Formula, Space group, Case, Method, Remark, Result
Nd2U4Al2Br3Cl3, P4/mmm, -, ML-r2SCAN+rVV10, -, bulk modulus 42 GPa
Cu2MgSiTeSe3, Cm, Li on the Mg site, ML-HSE06, further charges may be stable, transition level above valence band (+1/0) 0.0 eV
Sr2CoF6, P2_1/c, -, ML-r2SCAN+U, -, electron effective mass 48 m_e
Ni (110) contact to 1L-InSe, -, -, ML-r2SCAN+rVV10 with HSE06 band edges, this method failed a lab check, electron barrier 0.5 eV
amorphous SiO2–HfO2 dielectric stack incorporating a layer of Lu–Sc–O with cation fractions of 50% Lu and 50% Sc, -, -, ML-r²SCAN, a learned potential made the glass; this method failed a lab check; the HfO2 is largely crystalline, threshold shift -0.19 V
amorphous SiO2–HfO2 dielectric stack incorporating a layer of Ac–Ge–O with cation fractions of 75% Ac and 25% Ge, -, -, ML-r²SCAN, a learned potential made the glass; this method failed a lab check; the HfO2 is largely crystalline, threshold shift -0.53 V
K3NbS4, I-43m, "K vacancy migration, ion charge: 1, path: the easiest", ML-r2SCAN+rVV10 on a learned potential's paths, -, migration barrier 0.4 eV
Cs2SeBr4Cl2, I4/mmm, "neutral Cl vacancy, Cl-rich conditions", ML-r2SCAN+rVV10, -, formation energy 2.0 eV